Values estimated by a neural network for materials that may not exist (not first-principles results):

AgMnTe4 [C2/m]; ML-r2SCAN+rVV10; reflectance at a wavelength of 450 nm 55.5 %